Machine-learning estimates, not calculations

At the ML-r²SCAN+rVV10 level, a film of FeNi(101) on TiSi(110) shows a work of separation of 3.29 J/m². At the ML-r²SCAN+rVV10 level, a film of VN(100) on TaN(11-20) (P-6m2) shows a work of separation of 3.49 J/m². At the ML-r²SCAN+rVV10 level, a film of Cu3Au(100) on YB2(10-11) shows a work of separation of 3.23 J/m². According to ML-r²SCAN+rVV10, P4/nmm TaMoN(001) on Pm-3m TbMg(100) has a work of separation of 2.25 J/m². According to ML-r²SCAN+rVV10, a film of SrCl2(111) on BaF2(111) has a work of separation of 0.43 J/m². According to ML-r²SCAN+rVV10, a film of YFeO3(110) on hexagonal MoTe2(0001) has a work of separation of 0.41 J/m². At the ML-r²SCAN+rVV10 level, a Tl(0001)/InTaO4(−111) (wolframite type) stack (remark: this method failed a lab check: a work of adhesion's change between two substrates) shows a work of separation of 0.59 J/m². According to ML-r²SCAN+rVV10, a film of Pt5Se4(001) on ZnSnAs2(110) (remark: this method failed a lab check: work of separation) has a work of separation of 0.87 J/m².